ML estimates for known or invented materials (not simulated directly).

At the ML-r²SCAN level, nickel containing dissolved cadmium at 500 kelvin shows a grain boundary segregation free energy of -0.74 eV.
At the ML-HSE level, Sr2Pt3 (Immm) shows an estimated band-gap energy of 0.00 eV.
According to ML-r²SCAN, a film of crystalline IrW on amorphous HfO₂ (remark: a learned potential made the glass) has a work of separation with slabs frozen at the interface geometry of 2.91 J m-2.
According to ML-r²SCAN, Be3Zn3Ni2O8 (P-1) has a static dielectric constant of 9.4.
At the ML-r²SCAN level, a NiSb₂/Ga₂AsP(110) Schottky contact shows an interface energy per unit area of 0.85 J m-2.
According to ML-r²SCAN, CaAu₁₁Ga (Pmm2, no. 25) has an estimated band-gap energy of 0.00 eV.
At the ML-r²SCAN level, YCu2 on H-terminated diamond(001) shows an interface energy per unit area of 1.27 J m-2.
At the ML-r²SCAN+U level, ZnNiF₄ (P-1, no. 2) shows a hole effective mass of 8.5 m_e.
At the ML-DD-RSH-CAM with spin-orbit coupling level, Bi2TeO6 (C2/m) shows an estimated band-gap energy of 3.86 eV.
According to ML-r²SCAN+rVV10, the (010) surface of K₂TeBr₆ (P2₁/c, no. 14) has a γ_surf of 0.17 J m-2.
At the ML-r²SCAN and r²SCAN+rVV10 level, Cs₄BeTl₂Br₆Cl₂ (C2/m, no. 12) shows an ε_inf of 2.99.
According to ML-r²SCAN, amorphous Nb45Ni32Si23 oxide (remark: a learned potential made the glass) has a static relative permittivity εr of 13.4.